# Machine-learning estimates

- amorphous As16Se84: ML-r2SCAN+D3 (remark: a learned potential made the glass) formation energy E<sub>f</sub> 0.05 eV/atom
- a-S<sub>78</sub>Ge<sub>16</sub>Sb<sub>6</sub>: ML-r2SCAN+D3 (remark: a learned potential made the glass) formation energy E<sub>f</sub> -0.12 eV/atom
- a-Si<sub>0.53</sub>Ti<sub>0.47</sub>O<sub>1.17</sub>N<sub>0.55</sub>: ML-r²SCAN (remark: a learned potential made the glass) formation energy E<sub>f</sub> -2.28 eV/atom
- a-SrO-La<sub>2</sub>O<sub>3</sub>-SiO<sub>2</sub> (molar ratio 64.2:23.5:12.3): ML-r²SCAN (remark: a learned potential made the glass) formation energy E<sub>f</sub> -3.15 eV/atom
- a-Si<sub>0.51</sub>Sr<sub>0.23</sub>Sc<sub>0.2</sub>Ti<sub>0.06</sub>O<sub>1.04</sub>N<sub>0.42</sub>: ML-r²SCAN (remark: a learned potential made the glass) formation energy E<sub>f</sub> -2.64 eV/atom
- amorphous Si52Ta48 oxynitride with 12% N: ML-r²SCAN (remark: a learned potential made the glass) formation energy E<sub>f</sub> -2.66 eV/atom
- a-Al<sub>2</sub>O<sub>3</sub>-Ta<sub>2</sub>O<sub>5</sub>-La<sub>2</sub>O<sub>3</sub>-SiO<sub>2</sub> (molar ratio 71.6:12.7:11.8:3.9): ML-r²SCAN (remark: a learned potential made the glass) formation energy E<sub>f</sub> -3.19 eV/atom
- amorphous Ga18Ge18Se52Te12: ML-r2SCAN+D3 (remark: a learned potential made the glass) formation energy E<sub>f</sub> -0.31 eV/atom